Predictions of a model fitted to DFT for known or invented materials (not first-principles results):

- Ag$_2$TaSeCl$_5$ in I4mm: ML-r2SCAN+rVV10 shifted to the HSE06 gap refractive index n (λ = 589 nm) 2.4
- CsSr2F5 in Immm: ML-r2SCAN+rVV10 shifted to the HSE06 gap refractive index n (λ = 589 nm) 1.5
- RbNpBr$_6$ in R-3: ML-r2SCAN+rVV10 shifted to the HSE06 gap refractive index n (λ = 589 nm) 2.2
- CsHf$_2$Sb$_3$O$_{12}$ in R-3c: ML-r2SCAN shifted to the HSE06 gap refractive index n (λ = 589 nm) 1.8
- LaHAt2 in R3m: ML-r2SCAN shifted to the HSE06 gap + SOC refractive index n (λ = 589 nm) 2.6
- K$_2$CeBr$_4$Cl$_2$ in C2/m: ML-r2SCAN+rVV10 shifted to the HSE06 gap refractive index n (λ = 589 nm) 1.9
- Cs$_3$VBr$_6$ in R-3c: ML-r2SCAN+U+rVV10 shifted to the HSE06 gap refractive index n (λ = 589 nm) 1.8
- Cr$_8$PaTiSn$_7$As$_7$O$_{48}$ in P1: ML-r2SCAN+U shifted to the HSE06 gap refractive index n (λ = 589 nm) 2.2